Surrogate-model predictions for real and hypothetical materials (not first-principles results):

ML-r²SCAN+rVV10 with HSE06 band edges run on Cd2MgSe2S [Cmc2_1, orthorhombic], Al at the Mg position (Al(Mg)), growth conditions most conducive to defect formation (remark: further charges may be stable) finished: formation energy with Fermi level in mid gap = -0.61 eV
ML-DFT (r2SCAN) run on ZnSc2O4 [I4/mmm, tetragonal], (Zn_Sc + Sc_Zn) defect complex, charge: 0 finished: energy to exchange two nearby atoms = 0.65 eV
ML-DFT (r2SCAN) run on Sr2SiS4 [Pnma, orthorhombic], neutral S monovacancy (V(S)), S-rich chemical potentials finished: formation energy = 3.37 eV
an ML model of the study of a defect (r²SCAN+rVV10, against HSE06's band edges) run on ZnHg2S3 [Cc, monoclinic], Cu interstitial defect (Cu(i)) (remark: further charges may be stable) finished: defect's formation energy in mid-gap, under the growth that favours it = 0.46 eV
ML-DFT (r2SCAN) run on Hg11Ba (411) [I4_1/amd, tetragonal] finished: surface energy = 0.37 J/m²
ML-hybrid DFT (HSE06) run on CaAg2HfO4 [P2], (10-1) surface, from the bulk band edges finished: ionization potential = 5.64 eV
ML-DFT (r2SCAN) run on Ga2RuMg [Pnma, orthorhombic], neutral Ru monovacancy (V(Ru)), Ru-rich chemical potentials finished: formation energy = 1.60 eV
ML-DFT (r2SCAN) run on GeSbW2 [R3m, rhombohedral] finished: mean linear thermal expansion at 300 K = 6.9 ppm/K
ML-DFT (r2SCAN) run on Ru4AuNa3O12 [R3, rhombohedral] finished: formation energy = -1.20 eV per atom
ML-hybrid DFT (HSE06) run on PtMg2O4 (110) [Imma, orthorhombic], from the bulk band edges finished: ionization potential = 5.84 eV
ML-DFT (r2SCAN) run on LuMn2 [Fd-3m] finished: resistivity at 300 K = 67 μΩ cm
ML-DFT (r2SCAN) run on NiHgCu2Te4 (121) [I-4, tetragonal] finished: surface energy = 0.34 J/m²